{"formula": "a-SiO2/a-HfO2 interface with Mg–Pa oxide interlayer (cation ratio 50:50)", "xc": "ML-r2SCAN", "remark": "a learned potential made the glass; this method failed a lab check; the HfO2 is largely crystalline", "ΔV_th [V]": -0.192}
{"formula": "C10H10N4F", "sg": "P6_3cm, no. 185", "xc": "ML-r2SCAN+rVV10", "E_f [eV per atom]": -0.08}
{"formula": "AgW9In2", "sg": "P4/mmm", "case": "Ag and In on each other's sites, charge: 0", "xc": "ML-r2SCAN", "formation energy of a close antisite pair [eV]": -0.23}
{"formula": "amorphous Sr0.5Zr0.5O1.09N0.27 on a GaN substrate", "xc": "ML-r2SCAN with hybrid band edges", "remark": "a learned potential made the glass; this method failed a lab check", "electron injection barrier [eV]": 1.42}
{"formula": "Be3TaRbN4", "sg": "Pm, no. 6", "xc": "ML-r2SCAN", "α_V/3 at 300 K [ppm/°C]": 7.6}
{"formula": "ZnSn2As2", "sg": "P3m1", "xc": "ML-r2SCAN+rVV10", "E_f [eV per atom]": -0.10}
{"formula": "SnMg2O4", "sg": "Imma, no. 74", "xc": "ML-r2SCAN+rVV10", "E_f [eV per atom]": -2.57}
{"formula": "In0.3125Ga0.6875P0.5625Sb0.4375/InxAl1−xAs (x = 0.375) heterojunction, pseudomorphic on InP(110)", "xc": "ML-HSE06+SOC", "remark": "this method failed a lab check", "barrier height for holes going from In0.3125Ga0.6875P0.5625Sb0.4375 to In0.375Al0.625As [eV]": 0.53}